# A fitted model's guesses for materials that may not exist (not calculations)

ML-r2SCAN gives Mg3Zn3NiAg2Pt2 (space group P4/mmm, No. 123) a predicted band gap of 0.00 eV. ML-r2SCAN gives the (10-1) surface of Lu2Si2O7 (space group P21/c) an ionization potential of 7.06 eV. ML-r2SCAN+rVV10 gives glassy Ga0.32Hf0.28Si0.23Zn0.17Ox (remark: a learned potential made the glass) a density of 5.81 g/cm³. ML-r2SCAN predicts that a neutral Sn vacancy in Ga2Sn8Ir3 (space group C2/c) (Sn-rich) has a formation energy of 0.92 eV. ML-r2SCAN+rVV10 with HSE06 band edges predicts that Fd-3m Si(111) on R-3c NdAlO3(01-12) (remark: 4f levels left out) has a valence offset (film less substrate) of 2.83 eV. ML-r2SCAN and r2SCAN+rVV10 gives CsRbTe (space group I4/mmm, No. 139) an electronic permittivity of 3.65. ML-r2SCAN with HSE06 band edges gives In at the Cd position in CuCdGaS3 (space group Cm, No. 8) (remark: further charges may be stable) a transition level above valence band (+1/0) of 1.37 eV. ML-r2SCAN with hybrid band edges gives amorphous Ta0.6Ga0.4O2.1 on an InGaAs2 substrate (remark: a learned potential made the glass; this method failed a lab check) an electron barrier of 2.25 eV. ML-HSE06 gives lithium thioindate (space group Fd-3m, No. 227) an electronic permittivity of 5.84. ML-r2SCAN predicts that Ti8BN7 (space group Fm-3m, No. 225) has a formation energy of -1.79 eV/atom. ML-r2SCAN gives In4Co26Pt3 (space group P6_3/mmc, No. 194) a formation energy of 0.02 eV/atom. ML-r2SCAN+U+rVV10 predicts that the (10-12) surface of cupric oxide (space group P-62c, No. 190) has a surface energy of 1.35 J/m2.